ML estimates for materials that may not exist (not first-principles results)

## amorphous Si14Ge7Te79
ML-r²SCAN results
remark: a learned potential made the glass
zero-frequency dielectric constant: 21

## amorphous Zn0.84In0.16O1.08
ML-r²SCAN results
remark: a learned potential made the glass
zero-frequency dielectric constant: 13

## amorphous Bi51P49 oxide
ML-r²SCAN results
remark: a learned potential made the glass
zero-frequency dielectric constant: 16

## amorphous Ga44Se34Si22
ML-r²SCAN results
remark: a learned potential made the glass
zero-frequency dielectric constant: 15

## amorphous Hf0.8La0.12Al0.08O1.9
ML-r²SCAN results
remark: a learned potential made the glass
zero-frequency dielectric constant: 19

## amorphous Al0.89La0.06Y0.05OxNy (N/(N+O) = 0.49)
ML-r²SCAN results
remark: a learned potential made the glass
zero-frequency dielectric constant: 11

## amorphous B52Al32Ge16 oxide
ML-r²SCAN results
remark: a learned potential made the glass
zero-frequency dielectric constant: 5.3

## amorphous N52Ti48 oxide
ML-r²SCAN results
remark: a learned potential made the glass
zero-frequency dielectric constant: 17

## amorphous Hf44Si40Ti16 oxide
ML-r²SCAN results
remark: a learned potential made the glass
zero-frequency dielectric constant: 11

## amorphous Te54Zr25B17Hf4 oxide
ML-r²SCAN results
remark: a learned potential made the glass
zero-frequency dielectric constant: 16

## amorphous Hf0.88Si0.12O2
ML-r²SCAN results
remark: a learned potential made the glass
zero-frequency dielectric constant: 17

## amorphous Ta64Hf27Ti9 oxide
ML-r²SCAN results
remark: a learned potential made the glass
zero-frequency dielectric constant: 19

## amorphous Ti39Zr39Ni22 oxide
ML-r²SCAN results
remark: a learned potential made the glass
zero-frequency dielectric constant: 24

## amorphous Si0.86La0.14OxNy (N/(N+O) = 0.57)
ML-r²SCAN results
remark: a learned potential made the glass
zero-frequency dielectric constant: 10

## amorphous Sn36Hf30Al23Zn11 oxide
ML-r²SCAN results
remark: a learned potential made the glass
zero-frequency dielectric constant: 15

## amorphous In0.64W0.36O2.04
ML-r²SCAN results
remark: a learned potential made the glass
zero-frequency dielectric constant: 15

## amorphous La16Sb20Se64
ML-r²SCAN results
remark: a learned potential made the glass
zero-frequency dielectric constant: 26

## amorphous B43Cu11H24N22 (2.345 g/cc)
ML-r²SCAN results
remark: a learned potential made the glass
zero-frequency dielectric constant: 10

## amorphous Al59Mo23Y18 oxide
ML-r²SCAN results
remark: a learned potential made the glass
zero-frequency dielectric constant: 12

## amorphous Ti0.61Al0.23B0.16O1.805
ML-r²SCAN results
remark: a learned potential made the glass
zero-frequency dielectric constant: 18

## amorphous Zn57W35In8 oxide
ML-r²SCAN results
remark: a learned potential made the glass
zero-frequency dielectric constant: 12

## amorphous Na0.84Te0.16O0.74
ML-r²SCAN results
remark: a learned potential made the glass
zero-frequency dielectric constant: 10

## amorphous Si83Zr8Al4B5 oxide
ML-r²SCAN results
remark: a learned potential made the glass
zero-frequency dielectric constant: 4.4

## amorphous Al0.53Si0.43Ge0.04O1.735
ML-r²SCAN results
remark: a learned potential made the glass
zero-frequency dielectric constant: 6.1

## amorphous Ni37Nb54H9 at 2.428 g/cm³
ML-r²SCAN results
remark: a learned potential made the glass
zero-frequency dielectric constant: 18

## amorphous Si0.69Nb0.18Ge0.13O2.09
ML-r²SCAN results
remark: a learned potential made the glass
zero-frequency dielectric constant: 5.3

## amorphous Hf0.78Zn0.22O1.78
ML-r²SCAN results
remark: a learned potential made the glass
zero-frequency dielectric constant: 19

## amorphous Nb54Ti28Ge18 oxide
ML-r²SCAN results
remark: a learned potential made the glass
zero-frequency dielectric constant: 20

## amorphous Te0.5Ta0.5O2.25
ML-r²SCAN results
remark: a learned potential made the glass
zero-frequency dielectric constant: 21

## amorphous Ba0.59La0.41OxNy (N/(N+O) = 0.12)
ML-r²SCAN results
remark: a learned potential made the glass
zero-frequency dielectric constant: 21

## amorphous Al0.53Zr0.3Hf0.17O1.735
ML-r²SCAN results
remark: a learned potential made the glass
zero-frequency dielectric constant: 15

## amorphous Ge0.92Ti0.08O2
ML-r²SCAN results
remark: a learned potential made the glass
zero-frequency dielectric constant: 6.0